Surrogate-model predictions

surrogate hybrid DFT (HSE06) predicts that diffusion of interstitial Ar in ZnO (net charge 0) has a migration barrier of 0.81 eV.

ML-predicted DFT (r2SCAN) predicts that Cd migration by the interstitial mechanism in Si [Fd-3m] (diamond-cubic, charge +1) has a migration barrier of 0.57 eV.

estimated DFT (r2SCAN) gives diffusion of interstitial Be in GeO2 [P42/mnm] (rutile, doubly positive) a migration barrier of 0.74 eV.

surrogate hybrid DFT (HSE06) gives B-vacancy-assisted migration of B-site Sr in BAs [F-43m] (zinc-blende, net charge -4) a migration barrier of 3.96 eV.